Learned estimates of DFT results for real and hypothetical materials (not simulated directly).

With ML-r²SCAN+rVV10 with HSE06 band edges, we obtain for Im-3m Ta(110) on R-3m Ba2NF(10-14) (remark: this method failed a lab check) an n-SBH of 0.03 eV. Calculations on ZnS(100) (F$\bar{4}$3m) with a Co$_2$FeAl(110) (Fm$\bar{3}$m) overlayer with ML-r²SCAN+rVV10 with HSE06 band edges (remark: this method failed a lab check) yield an n-SBH of 1.86 eV. Calculations on CdO(100) (Fm$\bar{3}$m) with a Ni$_3$Sn$_4$(100) (C2/m) overlayer with ML-r²SCAN+rVV10 with HSE06 band edges (remark: this method failed a lab check) yield an n-SBH of -0.91 eV. With ML-r²SCAN+rVV10 with HSE06 band edges, we obtain for Pm-3m TiRu(110) on R-3c Al2O3(01-12), fit 2 (remark: this method failed a lab check) an n-SBH of 3.59 eV. Calculations on Fm-3m PtIn2(111) on Fd-3m MgAl2O4(110) with ML-r²SCAN+rVV10 with HSE06 band edges (remark: this method failed a lab check) yield an n-SBH of 3.27 eV. With ML-r²SCAN+rVV10 with HSE06 band edges, we obtain for RbAlF$_4$(001) (P4/mbm) with a Co$_2$Si(100) (Pnma) overlayer (remark: this method failed a lab check) an n-SBH of 4.45 eV. Calculations on P63/mmc Be(0001) on Im-3 IrAs3(100) with ML-r²SCAN+rVV10 with HSE06 band edges (remark: this method failed a lab check) yield an n-SBH of 1.00 eV. With ML-r²SCAN+rVV10 with HSE06 band edges, we obtain for RbO(011) (Immm) with an Au(111) (Fm$\bar{3}$m) overlayer (remark: this method failed a lab check) an n-SBH of 2.67 eV. With ML-r²SCAN+rVV10 with HSE06 band edges, we obtain for ZnS(0001)A (P6$_3$mc) [4H polytype] with a Hf$_3$Si$_2$(100) (P4/mbm) overlayer (remark: this method failed a lab check) an n-SBH of 1.24 eV. Calculations on 4H SiC(10$\bar{1}$0) with a TiTe$_2$(0001) (P$\bar{3}$m1) overlayer with ML-r²SCAN+rVV10 with HSE06 band edges (remark: this method failed a lab check) yield an n-SBH of 1.65 eV. Calculations on Fm-3m LaS(100) on Fm-3m Rb2PtCl6(110) with ML-r²SCAN+rVV10 with HSE06 band edges (remark: this method failed a lab check) yield an n-SBH of 0.46 eV. Calculations on ZrO$_2$(001) (P4$_2$/nmc) with a CoSi$_2$(110) (Fm$\bar{3}$m) overlayer, lattice match 3 with ML-r²SCAN+rVV10 with HSE06 band edges (remark: this method failed a lab check) yield an n-SBH of 1.20 eV. With ML-r²SCAN+rVV10 with HSE06 band edges, we obtain for AlGaN$_2$(010) (Pmc2$_1$) [wurtzite (10-10)] with a TbHg(110) (Pm$\bar{3}$m) overlayer (remark: this method failed a lab check; 4f levels left out) an n-SBH of 1.94 eV. Calculations on AlGaN$_2$(010) (Pmc2$_1$) [wurtzite (10-10)] with a CuAl$_2$(101) (I4/mcm) overlayer with ML-r²SCAN+rVV10 with HSE06 band edges (remark: this method failed a lab check) yield an n-SBH of 1.90 eV. With ML-r²SCAN+rVV10 with HSE06 band edges, we obtain for ZnSnF$_6$(01$\bar{1}$2) (R$\bar{3}$) with a Zr(0001) (P6$_3$/mmc) overlayer (remark: this method failed a lab check) an n-SBH of 0.20 eV. With ML-r²SCAN+rVV10 with HSE06 band edges, we obtain for Cu$_2$GeSe$_3$(010) (Cc) with a TaN(100) (Fm$\bar{3}$m) overlayer (remark: this method failed a lab check) an n-SBH of 0.11 eV. With ML-r²SCAN+rVV10 with HSE06 band edges, we obtain for Bi$_4$O$_7$(010) (P$\bar{1}$) with a Co(100) (Fm$\bar{3}$m) overlayer (remark: this method failed a lab check) an n-SBH of 0.69 eV. With ML-r²SCAN+rVV10 with HSE06 band edges, we obtain for GaN(10$\bar{1}$0) (P6$_3$mc) with a Hf(0001) (P6$_3$/mmc) overlayer (remark: this method failed a lab check) an n-SBH of 0.85 eV. Calculations on Ag$_2$SeO$_4$(111) (Fddd) with a Zr(0001) (P6$_3$/mmc) overlayer with ML-r²SCAN+rVV10 with HSE06 band edges (remark: this method failed a lab check) yield an n-SBH of -0.01 eV. Calculations on Fm-3m Au(100) on Pnma GeSe(100), fit 2 with ML-r²SCAN+rVV10 with HSE06 band edges (remark: this method failed a lab check) yield an n-SBH of 0.73 eV. Calculations on Si$_2$CN$_4$(100) (Aea2) with a WB(001) (I4$_1$/amd) overlayer with ML-r²SCAN+rVV10 with HSE06 band edges (remark: this method failed a lab check) yield an n-SBH of 3.32 eV. Calculations on Mg$_2$Si(111) (Fm$\bar{3}$m) with a CuAl(10$\bar{1}$) (C2/m) overlayer with ML-r²SCAN+rVV10 with HSE06 band edges (remark: this method failed a lab check) yield an n-SBH of 0.04 eV. Calculations on Te$_3$SeO$_8$(001) (P$\bar{1}$) with a Cr(110) (Im$\bar{3}$m) overlayer with ML-r²SCAN+rVV10 with HSE06 band edges (remark: this method failed a lab check) yield an n-SBH of 1.61 eV. With ML-r²SCAN+rVV10 with HSE06 band edges, we obtain for Pnma PtSi(100) on Pnma GeS(100) (remark: this method failed a lab check) an n-SBH of 0.88 eV.